Task: estimate the ML-r2SCAN+rVV10 result for the single-layer HfS2/ZrTe2 interface.
Answer: unrelaxed W_sep 0.23 J m⁻²

Task: estimate the ML-r2SCAN+rVV10 result for the single-layer WSi2N4/Os(10-10) interface.
Answer: unrelaxed W_sep 0.55 J m⁻²

Q: What does ML-r2SCAN+rVV10 give for the single-layer PtSe2/Cr(110) interface?
A: The unrelaxed W_sep is 2.25 J m⁻².

Q: What does ML-r2SCAN+rVV10 give for the single-layer BiOBr/RhTe2 interface?
A: The unrelaxed W_sep is 0.23 J m⁻².